Surrogate-model predictions for possibly hypothetical materials

1. monoclinic Al5Sr2Ba10P21(20-1) (C2/c), from the bulk band edges: ML-hybrid DFT (HSE06) ionisation energy 3.8 eV
2. Na3LiGd2N2O10 (P21), (001) surface, from the bulk band edges: ML-hybrid DFT (HSE06) ionisation energy 5.9 eV